A machine-learned model estimated all of the following values to approximate the stated functional; they are not calculations or measurements. Some random noise has been added.

Method: surrogate HSE06 hybrid DFT; property: binding energy (positive if they attract) (between neutral defects); structure: Hf_Si-La_Ge in zincblende SiGe (ordered alloy); value: about 2.72 eV.
Modelling the Ti-Ti pair (Tiᵢ–Ti_Si) in diamond cubic Si (Fd3̄m, No. 227) with surrogate HSE06 hybrid DFT, one finds that the binding energy (neutral pair from neutral constituents, positive if bound) is about 1.5 eV.
The surrogate HSE06 hybrid DFT prediction for the neutral-interstitial binding energy of the N2V cluster in Si after capturing Li at an interstitial site is about 2.2 eV.
Question: For a defect pair of zinc at an interstitial site and zirconium at an interstitial site (Zn_i–Zr_i) in germanium, what is the association energy for neutral pair from neutral constituents (positive if bound) in surrogate HSE06 hybrid DFT? Answer: 1.4 eV.
For the association energy for neutral pair from neutral constituents (energy cost of separating the pair) of La on Ge's site next to interstitial C in diamond-cubic Ge (Fd-3m), surrogate HSE06 hybrid DFT yields 1.8 eV.
Surrogate HSE06 hybrid DFT predicts the binding energy of the complex for neutral defects (energy released on pairing) for a complex of substitutional manganese and chlorine in an interstitial position in diamond-cubic Ge (Fd$\bar{3}$m) to be about 0.86 eV.
For an interstitial Mn atom attached to a single B3V defect in Si, the capture energy (drop in energy on adding one neutral interstitial to the neutral cluster) at the surrogate HSE06 hybrid DFT level of theory is about 3.3 eV.
System: a single Fe interstitial bound to the N2V complex in Si; functional: surrogate HSE06 hybrid DFT; attachment energy (one extra neutral interstitial joining a neutral cluster, positive if bound): 1.2 eV.
The predicted binding energy (positive if they attract) (between neutral defects) for a complex of substitutional strontium and substitutional iron in elemental silicon-I, using surrogate HSE06 hybrid DFT, is 2.07 eV.
Estimated binding energy (positive if they attract) (between neutral defects) for vanadium on Si's site next to interstitial Mn in diamond cubic Si (Fd-3m) (surrogate HSE06 hybrid DFT): 2.0 eV.
For Cu_Ge–Zr_Ge in diamond-cubic Ge (Fd-3m, #227), we find the surrogate HSE06 hybrid DFT binding energy E_b (energy cost of separating the pair) for neutral defects to be 1.3 eV.
Surrogate HSE06 hybrid DFT puts the complex binding energy (neutral pair from neutral constituents, positive means attraction) for Re on Si's site next to interstitial Ta in diamond cubic Si (Fd-3m) at 2.1 eV.
Surrogate HSE06 hybrid DFT puts the binding energy of the complex (neutral defects, positive means attraction) for In on Ge's site next to La on Ge's site in diamond-cubic Ge (Fd-3m) at 0.5 eV.
The entry for the Ag-Pt pair (Agᵢ–Pt_Si) in diamond cubic Si (Fd3̄m) records the surrogate HSE06 hybrid DFT binding energy (positive if they attract) (between neutral defects) as about 1.6 eV.
